Crystal	Functional	Remark	Φ_Bp [eV]
ZrAl3 contact to H-terminated diamond(001)	ML-r2SCAN with HSE06 band edges	this method failed a lab check	0.6